Machine-learning estimates, not calculations

According to ML-estimated r²SCAN+rVV10, a TiRu (110) [Pm-3m]/Co2MnSn (111) [Fm-3m] junction has an interfacial work of separation of 4.5 J m⁻².

At the ML-estimated r²SCAN+rVV10 level, a ScB12 (110) [Fm-3m]/BaSnO3 (110) [Pm-3m] junction (remark: this method failed a lab check: work of separation) shows an interfacial work of separation of 3.2 J m⁻².

At the ML-estimated r²SCAN+rVV10 level, a TiAl3 (112) [I4/mmm]/CoPt (100) [P4/mmm] junction shows an interfacial work of separation of 4.1 J m⁻².

At the ML-estimated r²SCAN+rVV10 level, a Zn2SnO4 (100) [Imma] [spinel (110)]/LaYO3 (001) [Pnma] junction shows an interfacial work of separation of 2.1 J m⁻².

According to ML-estimated r²SCAN+rVV10, a RuO2 (100) [P42/mnm]/PdCu3 (110) [Pm-3m] junction has an interfacial work of separation of 2 J m⁻².

At the ML-estimated r²SCAN+rVV10 level, an Al2O3 (01-12) [R-3c]/Ga2O3 (10-11) [R-3c] junction shows an interfacial work of separation of 2.2 J m⁻².

According to ML-estimated r²SCAN+rVV10, a P (010) [Cmce]/GaN (110) [F-43m] junction has an interfacial work of separation of 0.9 J m⁻².

According to ML-estimated r²SCAN+rVV10, a PrB6 (111) [Pm-3m]/Zr3O (0001) [R-3c] junction has an interfacial work of separation of 3.8 J m⁻².